Estimates for ideal, clean interfaces

According to surrogate r2SCAN+rVV10, TcP3(100) with a SnS2(0001) overlayer has a work of separation of 0.43 J/m².
At the surrogate r2SCAN+rVV10 level, FeAs2(101) with a CsAu(100) overlayer shows a work of separation of 0.95 J/m².
According to surrogate r2SCAN+rVV10, Gd3BiO3(100) with a HoTe(100) overlayer (remark: this method failed a lab check: work of separation) has a work of separation of 1.05 J/m².
According to surrogate r2SCAN+rVV10, In(001) with a Mo3Te4(10-11) overlayer has a work of separation of 0.85 J/m².